Machine-learning estimates, not calculations

| Crystal | Space group | Case | Method | Result |
|---|---|---|---|---|
| hexagonal La2O3 | - | N at a site normally held by O adjacent to the Zn-on-La substitution | ML-estimated HSE06 | E_B (neutral) 1.84 eV |
| β-Ga2O3 | - | first-neighbour pair formed by one Na atom in an interstitial position and La at a site normally held by Ga | ML-predicted HSE06 | charge-conserving binding energy for La_Ga(0) + Na_i(+1) → La_Ga–Na_i(+1) 0.14 eV |
| monoclinic HfO2 | - | H at an interstitial site immediately neighbouring I substituting for O | ML-estimated HSE06 | binding energy of the neutral pair 3.23 eV |
| α-Al2O3 | - | complex of chlorine substituting for oxygen and a Fe_Al substitution | estimated HSE06 | charge-neutral pair binding energy 4.89 eV |
| Hf0.5Zr0.5O2 in hafnia's polar orthorhombic form, with Hf and Zr in alternate (001) planes | - | Cu on Hf's site next to Fe on Hf's site | ML-estimated HSE06 | binding energy associated with Cu_Hf(-3) + Fe_Hf(-1) → Cu_Hf–Fe_Hf(-4) -0.2 eV |
| monoclinic ZrO2 | - | Ge-on-Zr substitution next to P at a site normally held by Zr | surrogate HSE06 | binding energy (positive if they attract) (Ge_Zr(-2) + P_Zr(-3) → Ge_Zr–P_Zr(-5)) -0.34 eV |
| cubic Sc2O3 | - | extra, interstitial Cr atom beside substitutional Si on the Sc sublattice | ML-predicted HSE06 | neutral complex dissociation energy 1.57 eV |
| 4H-SiC | P63mc | N at a C site paired with a Cu interstitial | surrogate HSE06 | pair binding energy at total charge +2 -0.45 eV |
| silicon | - | Cr interstitial directly beside the Ru_Si substitutional defect | surrogate HSE06 | binding energy at E_F = the conduction band's bottom 1.42 eV |
| In0.5Ga0.5As, with In and Ga in alternate (001) planes (the real alloy is mostly random) | - | C_Ga substitutional defect immediately neighbouring Ag occupying one Ga site | estimated HSE06 | binding energy (positive if they attract) (Ag_Ga(-2) + C_Ga(+1) → Ag_Ga–C_Ga(-1)) 0.78 eV |
| diamond-cubic Ge | Fd-3m | N on Ge's site next to interstitial Na | estimated HSE06 | energy released by the reaction N_Ge(-1) + Na_i(+1) → N_Ge–Na_i(0) 0.91 eV |
| zinc-blende ZnSe | - | Li_Zn-Si_Zn pair | ML-estimated HSE06 | binding energy of the complex formed via Li_Zn(-1) + Si_Zn(0) → Li_Zn–Si_Zn(-1) 0.2 eV |
| zinc-blende GaAs | - | As_Ga-Sc_Ga complex | ML-HSE06 | charge-conserving binding energy for As_Ga(+2) + Sc_Ga(0) → As_Ga–Sc_Ga(+2) 0.04 eV |
| 3C-GaP | - | O interstitial beside Mo at a Ga site | ML-HSE06 | neutral-state association energy 0.28 eV |
| wurtzite ZnO | - | nearest-neighbor pair of a C interstitial and a missing O atom | ML-predicted HSE06 | binding energy (Fermi level at mid-gap) 0.83 eV |
| zinc-blende CdTe | - | C on Te's site next to Ga on Cd's site | ML-estimated HSE06 | reaction energy gain for C_Te(-2) + Ga_Cd(+1) → C_Te–Ga_Cd(-1) 0.77 eV |
| α-quartz SiO2 | P3221 | missing O atom next to an extra, interstitial K atom | ML-estimated HSE06 | energy lowering upon pairing, v_O(0) + K_i(-1) → v_O–K_i(-1) 0.87 eV |
| wurtzite AlN | - | nearest-neighbor pair of a missing nitrogen atom and tungsten in place of one aluminum atom | surrogate HSE06 | binding energy (positive if they attract) (Fermi level at mid-gap) 0.64 eV |
| rock-salt MgO | - | Ga on Mg's site next to interstitial Li | estimated HSE06 | charge-neutral pair binding energy 1.89 eV |
| wurtzite GaN | P63mc | Fe on the Ga site paired with an extra, interstitial K atom | ML-predicted HSE06 | energy gain upon Fe_Ga(-1) + K_i(+1) → Fe_Ga–K_i(0) 0.8 eV |
| rutile GeO2 | P42/mnm | substitutional Ti on the Ge site next to the Br_O substitutional defect | estimated HSE06 | binding energy of the neutral pair 0.03 eV |
| tetragonal SrTiO3 | - | nearest-neighbour configuration of the K-on-Ti substitution and one H atom in an interstitial position | ML-estimated HSE06 | binding energy (Fermi level at the conduction band's bottom) 0.27 eV |
| zinc-blende InP | - | vacancy of P next to interstitial Fe | ML-HSE06 | binding energy of the complex formed via v_P(-1) + Fe_i(0) → v_P–Fe_i(-1) 1.11 eV |
| SiGe, ordered as zinc blende (the real alloy is random) | - | nearest-neighbour configuration of one Nb atom in place of a host Si atom and a single Al atom replacing Ge | ML-estimated HSE06 | binding energy (positive if they attract) (between neutral defects) 1.01 eV |
| bixbyite In2O3 | - | complex of substitutional Hf on the In sublattice and a Co interstitial | ML-HSE06 | Fermi-level-dependent binding energy at mid-gap -0.82 eV |